A fitted model's guesses

ML-r²SCAN+rVV10 run on Fr₃KPd₂BiSb₃ [Pmn2₁, No. 31], (010) face finished: ionization potential (IP) = 2.17 eV
ML-r²SCAN+rVV10 run on Ca₂SrP₂ [Cmc2₁, No. 36], (130) face finished: ionization potential (IP) = 3.28 eV